Crystal, Symmetry, Functional, Result
Sc2BeGeS6, P21/c, ML-hybrid DFT (HSE06), ion-clamped dielectric constant 6.21
CaGaF5 (calcium gallium fluoride), P212121, ML-DFT (r2SCAN), ion-clamped dielectric constant 2.11
SrMgCdS3 (strontium magnesium cadmium sulfide), Cm, ML-DFT (r2SCAN), electronic dielectric permittivity ε_el (r2SCAN meta-GGA) 4.49
SrCu2Cl6 (strontium copper chloride), Pm, ML-hybrid DFT (HSE06), ion-clamped dielectric constant 3.35
In5CdFrSe4S5, C222, ML-r2SCANh, ion-clamped dielectric constant 5.12
Tl2SrF8 (thallium strontium fluoride), C2/m, ML-DFT (r2SCAN), ion-clamped dielectric constant 2.79
MgNiP2O7, P-1, ML-r2SCAN and HSE06, ion-clamped dielectric constant 2.82
Bi2ZnNa2KCs3P2, P3m1, ML-hybrid DFT (HSE06), ion-clamped dielectric constant 6.43
PrAlH6, R-3m, ML-hybrid DFT (HSE06), ion-clamped dielectric constant 5.48
CaLa2O4 (calcium lanthanum oxide), P1, ML-hybrid DFT (HSE06), ion-clamped dielectric constant 3.77
SrMn(AlO3)2, P-1, ML-hybrid DFT (HSE06), ion-clamped dielectric constant 3.61
Li2P2Se6, C2/m, ML-DFT (r2SCAN), electronic dielectric permittivity ε_el (r2SCAN meta-GGA) 6.25
CoHoTeO6, P312, ML-r2SCAN+U, ion-clamped dielectric constant 4.31
praseodymium orthoborate, C2/c, ML-PBE0, ion-clamped dielectric constant 3.35
CaLiSe2, Pnma, ML-DFT (r2SCAN), ion-clamped dielectric constant 5.85
Ca3AsI3, Pm-3m, ML-r2SCAN and r2SCAN+rVV10, ion-clamped dielectric constant 4.86